Machine-learning estimates, not calculations

a film of CsCl-type NdZn(111) on monoclinic Ga4GeO8(20-1) was studied in ML-r2SCAN+rVV10 (remark: this method failed a lab check: work of separation), where its work of separation (WoS) equals 1.5 J/m².

a film of orthorhombic BeSiN2(100) on hexagonal SrIn2P2(0001) was studied in ML-r2SCAN+rVV10, where its work of separation (WoS) equals 1.97 J/m².

Within ML-r2SCAN+rVV10, a film of cubic BaSe(100) on tetragonal NaMgAs(001) is found to have a work of separation (WoS) of 0.36 J/m².

Within ML-r2SCAN+rVV10, P42/mnm TaO2(110) on I41/amd ZrSiO4(110) (remark: this method failed a lab check: work of separation) is found to have a work of separation (WoS) of 1.19 J/m².